Surrogate-model predictions

According to ML-predicted r2SCAN+rVV10, P63/mcm Zr5Si3(10-10) on I4/mcm Cr5B3(001) has a work per unit area to separate the interface into two free surfaces of 5 J m-2. According to ML-predicted r2SCAN+rVV10, the body-centered tetragonal In(101)/tetragonal MoSi2(101) interface has a work per unit area to separate the interface into two free surfaces of 1.61 J m-2. At the ML-predicted r2SCAN+rVV10 level, the monoclinic GaTe(20-1)/rock-salt KF(100) interface shows a work per unit area to separate the interface into two free surfaces of 0.17 J m-2. At the ML-predicted r2SCAN+rVV10 level, the orthorhombic PtSi(100)/cubic NbC(100) interface shows a work per unit area to separate the interface into two free surfaces of 2.38 J m-2. At the ML-predicted r2SCAN+rVV10 level, the NiSi2(110)/Pd(111) interface (remark: this method has passed no lab check, and failed one on pairs that react) shows a reversible work per unit area to separate the interface into two free surfaces of 4.07 J m-2. According to ML-predicted r2SCAN+rVV10, the orthorhombic ZrGeTe4(010)/chalcopyrite MgGeP2(100) interface has a work per unit area to separate the interface into two free surfaces of 0.43 J m-2. At the ML-predicted r2SCAN+rVV10 level, the hexagonal TaB2(10-12)/trigonal Ta2C(10-10) interface shows a work per unit area to separate the interface into two free surfaces of 5.56 J m-2. According to ML-predicted r2SCAN+rVV10, the hcp Os(10-10)/B2 TiRe(110) interface has a work per unit area to separate the interface into two free surfaces of 6.28 J m-2. At the ML-predicted r2SCAN+rVV10 level, I4/mcm CuAl2(110) on Fm-3m SrF2(111) (remark: this method failed a lab check: work of separation) shows a work per unit area to separate the interface into two free surfaces of 0.63 J m-2. According to ML-predicted r2SCAN+rVV10, the monoclinic Ti8Se3(20-1)/fcc Cu(111) interface has a work per unit area to separate the interface into two free surfaces of 3.56 J m-2. At the ML-predicted r2SCAN+rVV10 level, the CaTiO3(100)/Cu3Au(111) interface (remark: this method failed a lab check: a work of adhesion's change between two substrates) shows a reversible work per unit area to separate the interface into two free surfaces of 0.83 J m-2. According to ML-predicted r2SCAN+rVV10, Fm-3m Ni(111) on Im-3m Na(110) has a work per unit area to separate the interface into two free surfaces of 1.54 J m-2.